AsB9Pt (R-3m) | ML-r2SCAN shifted to the HSE06 gap | theoretical maximum power conversion efficiency of a 0.5 μm thick solar cell from direct absorption 13.4 %
CuNbF6 (P-1) | ML-r2SCAN shifted to the HSE06 gap | theoretical maximum power conversion efficiency of a 0.5 μm thick solar cell from direct absorption 14.7 %
Na4PO5H (Pnma) | ML-r2SCAN shifted to the HSE06 gap | theoretical maximum power conversion efficiency of a 0.5 μm thick solar cell from direct absorption 0.0 %
TiTh2Ca3O9 (R32) | ML-r2SCAN shifted to the HSE06 gap | theoretical maximum power conversion efficiency of a 0.5 μm thick solar cell from direct absorption 0.0 %
C5H9AsTe2 (Pca21) | ML-r2SCAN+rVV10 shifted to the HSE06 gap | theoretical maximum power conversion efficiency of a 0.5 μm thick solar cell from direct absorption 11.2 %
CdTiV2O8 (C2/m) | ML-r2SCAN shifted to the HSE06 gap | theoretical maximum power conversion efficiency of a 0.5 μm thick solar cell from direct absorption 0.2 %
Ca8Sb4Se (F-43m) | ML-r2SCAN shifted to the HSE06 gap | theoretical maximum power conversion efficiency of a 0.5 μm thick solar cell from direct absorption 23.2 %
C6H22CuS4O8 (P-1) | ML-r2SCAN+rVV10 shifted to the HSE06 gap | theoretical maximum power conversion efficiency of a 0.5 μm thick solar cell from direct absorption 0.3 %
BiHoSe3 (R3m) | ML-r2SCAN+rVV10 shifted to the HSE06 gap | theoretical maximum power conversion efficiency of a 0.5 μm thick solar cell from direct absorption 25.2 %
Be2MgF6 (C2/c) | ML-r2SCAN shifted to the HSE06 gap | theoretical maximum power conversion efficiency of a 0.5 μm thick solar cell from direct absorption 0.0 %
Na8Sb2Se (Immm) | ML-r2SCAN+rVV10 shifted to the HSE06 gap | theoretical maximum power conversion efficiency of a 0.5 μm thick solar cell from direct absorption 22.2 %
LiGeSbSe (P3m1) | ML-r2SCAN+rVV10 shifted to the HSE06 gap | theoretical maximum power conversion efficiency of a 0.5 μm thick solar cell from direct absorption 18.7 %
CsCaF3 (Pm-3m) | ML-r2SCAN shifted to the HSE06 gap | theoretical maximum power conversion efficiency of a 0.5 μm thick solar cell from direct absorption 0.0 %
PuInH2Cl8 (C2/m) | ML-r2SCAN+rVV10 shifted to the HSE06 gap | theoretical maximum power conversion efficiency of a 0.5 μm thick solar cell from direct absorption 3.8 %
PaGaI6 (C2/m) | ML-r2SCAN+rVV10 shifted to the HSE06 gap | theoretical maximum power conversion efficiency of a 0.5 μm thick solar cell from direct absorption 18.2 %
TlTeO5P (P21) | ML-r2SCAN+U shifted to the HSE06 gap | theoretical maximum power conversion efficiency of a 0.5 μm thick solar cell from direct absorption 0.0 %
MnRb2As2O7 (P42/mnm) | ML-r2SCAN+U shifted to the HSE06 gap | theoretical maximum power conversion efficiency of a 0.5 μm thick solar cell from direct absorption 0.0 %
SnRbS4 (P21/c) | ML-r2SCAN shifted to the HSE06 gap | theoretical maximum power conversion efficiency of a 0.5 μm thick solar cell from direct absorption 8.9 %
Ce4Mn3TiO12 (P-1) | ML-r2SCAN+U shifted to the HSE06 gap | theoretical maximum power conversion efficiency of a 0.5 μm thick solar cell from direct absorption 25.3 %
ZnIn3AsSe4 (P3) | ML-r2SCAN+rVV10 shifted to the HSE06 gap | theoretical maximum power conversion efficiency of a 0.5 μm thick solar cell from direct absorption 28.3 %
ordered K0.5Li1.5Al2Se3 (C2/m) | ML-r2SCAN+rVV10 shifted to the HSE06 gap | theoretical maximum power conversion efficiency of a 0.5 μm thick solar cell from direct absorption 3.1 %
Sn2AuNaCl6 (Pa-3) | ML-r2SCAN shifted to the HSE06 gap | theoretical maximum power conversion efficiency of a 0.5 μm thick solar cell from direct absorption 0.1 %
RhPt2AgO6 (R3) | ML-r2SCAN shifted to the HSE06 gap | theoretical maximum power conversion efficiency of a 0.5 μm thick solar cell from direct absorption 17.8 %
C14H12Br2N8O4Ti (P-1) | ML-r2SCAN+rVV10 shifted to the HSE06 gap | theoretical maximum power conversion efficiency of a 0.5 μm thick solar cell from direct absorption 6.6 %